Surrogate-model predictions for materials that may not exist:

Q: What does ML-DFT-r2SCAN give for Mo in dilute solid solution in Au (gold) in Fm-3m?
A: The heat of solution ΔH_sol from the pure element is 1.35 eV.

Q: What does ML-DFT-r2SCAN give for C in dilute solid solution in face-centered cubic osmium?
A: The heat of solution ΔH_sol from the pure element is 2.86 eV.

Task: estimate the ML-DFT-r2SCAN result for a dilute Ga solute in Rh in Fm-3m.
Answer: heat of solution ΔH_sol from the pure element -1.23 eV

Q: What does ML-DFT-r2SCAN give for Ir in dilute solid solution in fcc palladium?
A: The heat of solution ΔH_sol from the pure element is 0.46 eV.

Q: What does ML-DFT-r2SCAN give for Hf in dilute solid solution in Mn (manganese) in P6_3/mmc?
A: The heat of solution ΔH_sol from the pure element is 0.03 eV.

Task: estimate the ML-DFT-r2SCAN result for Au in dilute solid solution in alpha-chromium.
Answer: heat of solution ΔH_sol from the pure element 1.01 eV

Q: What does ML-DFT-r2SCAN give for Mn in dilute solid solution in fcc vanadium?
A: The heat of solution ΔH_sol from the pure element is -0.33 eV.

Task: estimate the ML-DFT-r2SCAN result for Ni in dilute solid solution in Hf (hafnium) in P6_3/mmc.
Answer: heat of solution ΔH_sol from the pure element 0.69 eV

Q: What does ML-DFT-r2SCAN give for Bi in dilute solid solution in face-centered cubic magnesium?
A: The heat of solution ΔH_sol from the pure element is 0.01 eV.

Task: estimate the ML-DFT-r2SCAN result for Cu in dilute solid solution in Ir (iridium) in Fm-3m.
Answer: heat of solution ΔH_sol from the pure element 0.48 eV

Task: estimate the ML-r²SCAN+rVV10 result for Bi in dilute solid solution in Se (selenium) in R-3m.
Answer: heat of solution ΔH_sol from the pure element -0.47 eV

Q: What does ML-DFT-r2SCAN give for Mn in dilute solid solution in bcc niobium?
A: The heat of solution ΔH_sol from the pure element is 0.19 eV.

Q: What does ML-DFT-r2SCAN give for a dilute Ag solute in Ti in P63/mmc?
A: The heat of solution ΔH_sol from the pure element is 0.43 eV.

Task: estimate the ML-DFT-r2SCAN result for Ge in dilute solid solution in Sn (tin) in I4_1/amd.
Answer: heat of solution ΔH_sol from the pure element 0.47 eV